ML estimates for known or invented materials (not calculations)

## amorphous Si17Ge13Se56Te14
ML-r2SCAN+D3 results
remark: a learned potential made the glass
estimated gap without tail states: 1.67 eV

## orthorhombic Ba1 Mg10 Sn2 in Fmmm, (001) surface plane
ML-r2SCAN results
surface energy per unit area: 0.66 J/m2